Neural-network predictions for materials that may not exist (not first-principles results).

Compound, Symmetry, Functional, Result
CaScPdPt, "Amm2, no. 38", ML-DFT-r2SCAN, plasmonic figure of merit −ε′/ε″ at 633 nm 0.22
Sc2OSe2, "Pnma, no. 62", ML-DFT-r2SCAN, integrated intensity of the strongest infrared absorption band 992 km/mol
Al2Mo3N8, "Cmc21, no. 36", ML-DFT-HSE06, birefringence 0.380
Ti3Ni3Sb3Pd6Rh2, "P4/mmm, no. 123", ML-DFT-r2SCAN, elastic stiffness constant C13 142 GPa
ScWMo4, "C2/m, no. 12", ML-DFT-r2SCAN, interband contribution to ε2 at 1 eV 45.8
HfMn4V12O19, "P-1, no. 2", ML-r2SCAN+U shifted to the HSE06 gap, static index of refraction (electronic only) 2.45
YOsHClF3, "P2/m, no. 10", ML-r2SCAN with independent particles and HSE06's gap, νd 17.5
Zn5In10Co3Ag4Rh8, Cmmm, ML-DFT-r2SCAN, lowest of the three principal unscreened plasma energies 2.92 eV